Learned estimates of DFT results

scandium chromium carbide ScCrC2 in Pmmn / ML-DFT-r2SCAN / phonon-limited resistivity at 300 K 69 μΩ cm
sodium palladium oxide Na4Pd2O in Pmma / ML-DFT-PBEsol / phonon-limited resistivity at 300 K 13.5 μΩ cm
Al7V2Zn7Ag2 in P-62m / ML-DFT-r2SCAN / phonon-limited resistivity at 300 K 36.7 μΩ cm
hafnium aluminum germanide Hf2AlGe in Amm2 / ML-DFT-r2SCAN / phonon-limited resistivity at 300 K 21.6 μΩ cm
MnV2Re2MoW2 in Pmma / ML-DFT-r2SCAN / phonon-limited resistivity at 300 K 13.7 μΩ cm
intermetallic CaPd5 in F-43m / ML-PBEsol with spin–orbit coupling / phonon-limited resistivity at 300 K 32.7 μΩ cm
intermetallic Y6Ir5Au in Immm / ML-DFT-r2SCAN / phonon-limited resistivity at 300 K 13.0 μΩ cm
HfNi8IrW in Pm / ML-DFT-r2SCAN / phonon-limited resistivity at 300 K 40.0 μΩ cm
intermetallic PtAg in Ibam / ML-DFT-r2SCAN / phonon-limited resistivity at 300 K 4.51 μΩ cm
Fe3NiB2 in Fmm2 / ML-DFT-r2SCAN / phonon-limited resistivity at 300 K 21.3 μΩ cm
terbium iridium carbide TbIrC2 in Amm2 / ML-DFT-r2SCAN / phonon-limited resistivity at 300 K 50 μΩ cm
intermetallic SrPt2Al in R-3m / ML-DFT-r2SCAN / phonon-limited resistivity at 300 K 13.0 μΩ cm